Read every value below as a machine-learned estimate of what the stated method would give, not as a calculation or measurement. Some random noise has been added.

This section concerns the B2Se2V complex in Si (Fd-3m), whose total neutral-cluster binding energy in ML-predicted HSE06 is about 7.0 eV.
The ML-predicted HSE06 prediction for the defect-defect binding energy of interstitial Zr in the first coordination shell of Re at a site normally held by Si in SiGe (F-43m) (remark: all defects neutral) is 2.4 eV.
According to ML-predicted HSE06, the association energy (energy released on pairing, with all species neutral) for Cu occupying one Si site with one Hf atom in an interstitial position as its nearest neighbour in SiGe, ordered as zinc blende (the real alloy is random) equals 2.46 eV.
Checked the ML-predicted HSE06 pair binding energy (energy of the isolated neutral defects minus that of the neutral pair) for the S_Ge substitutional defect and La on the Ge sublattice side by side in Ge (Fd-3m) and got 3.1 eV.
The total cluster binding energy obtained with ML-predicted HSE06 for a vacancy whose nearest neighbours include two Zn and two Ga in germanium (remark: all defects neutral) is 2.5 eV.
The overall binding energy obtained with ML-predicted HSE06 for a cluster of one Al and two P substituted next to a vacancy in Ge (remark: all defects neutral) is 3.2 eV.
Within ML-predicted HSE06, the interstitial trapping energy (energy before capture minus energy after, neutral charge states throughout) for O at an interstitial site held at a cluster of two Se substituted next to a vacancy in Si comes to 2.7 eV.
We report the ML-predicted HSE06 defect-defect binding energy for Co at an interstitial site next to interstitial H in silicon (remark: all defects neutral) as 1.7 eV.
